# Values estimated by a neural network for materials that may not exist

formula, symmetry, system, theory, E_ads(H) from HSE06+D4 [eV]
trigonal Sc2HfN3 (scandium hafnium nitride), P-3m1, (11-22) slab, an ML model of the study of adsorption in HSE06+D4 (starting from r2SCAN's structures), -0.96